Estimates, from a fitted model

Columns: ML-estimated formation energy [eV/at.]; ML-estimated volume per atom [Å³]
TlGeF5 = -2.48 15.62
Mo7La6Li3NO24 = -2.72 12.67
BaMgPb2O6 (space group R-3c) = -1.88 13.70
HfSe3O8 = -1.62 14.75
Pb2Dy2O7 = -2.34 13.60
Cu3Se2S9 = -0.10 20.5
rubidium tribromide = -1.08 35.4
Ag0.52Na0.13Bi0.45I2 = -0.45 37.8
In2Ce = -0.57 27.6
LiSi0.9Ge0.1 = -0.21 16.28
MgH2TeO5 = -1.63 9.87
Cl6Cs2Ni = -1.47 29.0
AlTi3B4 = -0.93 10.42
TlNbB3F15 = -2.96 14.62
ClBr = -0.12 30.6
Ag2Hf2N4S2Zn3 = -0.80 14.79
Ca0.99Er0.01F2.005 = -4.25 13.57
TiC0.2883O0.6727 = -2.23 10.22
HoOBr = -3.29 19.86
AgCeBr4 = -1.68 30.2
PtHo = -1.19 21.2
GdMoClO4 = -2.65 17.37
Pb3Hf5 = -0.36 22.6
cubic potassium hexabromotitanate(IV) (space group Fm-3m) = -1.69 31.1